Machine-learning estimates, not calculations

{"compound": "wurtzite AlN", "space_group": "P6_3mc, no. 186", "system": "chlorine in an interstitial position next to oxygen in an interstitial position", "method": "estimated HSE06", "binding energy (positive if they attract) (Cl_i(+1) + O_i(0) → Cl_i–O_i(+1)) [eV]": 0.93}
{"compound": "Cu2O", "space_group": "Pn-3m, no. 224", "system": "silicon incorporated on the oxygen sublattice next to iron in an interstitial position", "method": "ML-HSE06", "binding energy (positive if they attract) (Si_O(0) + Fe_i(+2) → Si_O–Fe_i(+2)) [eV]": 0.88}
{"compound": "zinc-blende InP", "space_group": "F-43m, no. 216", "system": "iron incorporated on the indium sublattice next to selenium incorporated on the phosphorus sublattice", "method": "ML-HSE06", "binding energy (positive if they attract) (Fermi level at the conduction band's bottom) [eV]": 0.57}
{"compound": "α-quartz GeO2", "system": "migration of the carbon interstitial, neutral charge state", "method": "surrogate r²SCAN", "migration barrier [eV]": 2.29}